# Predictions of a model fitted to DFT (not first-principles results)

When crystalline TaZrC2/amorphous ZrO2 is calculated with ML-DFT (r2SCAN) (remark: a learned potential made the glass), the unrelaxed W_sep is 2.06 J/m2.